tetragonal Ag₂O₄Sr (space group I4₁/a) | ML-r2SCANh (remark: without LO-TO splitting) | maximum zone-center phonon frequency (no LO-TO splitting): 618 cm⁻¹
lithium metasilicate-structured Li₂SiO₃(100) covered by RuAl(110) | ML-r2SCAN+rVV10 with HSE06 band edges | electron Schottky barrier: 3.16 eV
amorphous (Zr₀.₈Si₀.₂)O₂ | ML-r2SCAN+rVV10 (remark: a learned potential made the glass) | Young's modulus E: 123 GPa
tetragonal ClCsO₄ (space group P4/nbm) | ML-r2SCAN+rVV10 | predicted E_g: 6.44 eV
rhombohedral BaBiCs₂O₁₁V₃ (space group R3̄m) | ML-r2SCAN+U and HSE06 | high-frequency dielectric constant ε_∞: 3.52
RbDySb2TeSe4 (space group Pnma), (001) surface | ML-r2SCAN+rVV10 (remark: 4f levels left out) | VBM depth below vacuum: 5.18 eV
trigonal Al₅RhZr₃(101̄2) slab (space group P3̄m1) | ML-r2SCAN | E_surf: 1.93 J/m^2
Y4In2O9 (space group P21/c), interstitial Y | ML-DD-RSH-CAM (remark: further charges may be stable) | (0/+1) level relative to the valence band maximum: 5.26 eV